Within ML-DFT-r2SCAN, tetragonal ZrMn4P2 (P4_2/mnm, no. 136) is found to have an imaginary permittivity ε″ at 633 nm of 22.0. Within ML-r2SCAN+rVV10, rhombohedral Sc2AsTe (R-3m, no. 166) is found to have an imaginary permittivity ε″ at 633 nm of 8.3. Within ML-DFT-r2SCAN, hexagonal TiNb3Cr7Si18Ag (P-6, no. 174) is found to have an imaginary permittivity ε″ at 633 nm of 21.8. Within ML-DFT-r2SCAN, Zr2TiZn6 (P6/mmm) is found to have an imaginary permittivity ε″ at 633 nm of 17.5. cubic SrYAgIn (F-43m, no. 216) was studied in ML-DFT-r2SCAN, where its imaginary permittivity ε″ at 633 nm equals 12.8. Within ML-DFT-r2SCAN, trigonal Zr11Nb2Al9Fe6Rh3 (P3, no. 143) is found to have an imaginary permittivity ε″ at 633 nm of 24.8. Within ML-DFT-r2SCAN, LaCuZrN2 (P4/mmm) is found to have an imaginary permittivity ε″ at 633 nm of 7.9. Mn2CuAl (P4/mmm) was studied in ML-DFT-r2SCAN, where its imaginary permittivity ε″ at 633 nm equals 16.2. orthorhombic Zr4BN3 (Cmcm, no. 63) was studied in ML-DFT-r2SCAN, where its imaginary permittivity ε″ at 633 nm equals 12.3. monoclinic Li4Ti2ZnBiAs4 (Pm, no. 6) was studied in ML-r2SCAN+rVV10, where its imaginary permittivity ε″ at 633 nm equals 11.9. Within ML-DFT-r2SCAN, TaTi6Sn (Amm2) is found to have an imaginary permittivity ε″ at 633 nm of 22.5. orthorhombic La3PdO (Cmcm, no. 63) was studied in ML-DFT-r2SCAN, where its imaginary permittivity ε″ at 633 nm equals 13.4.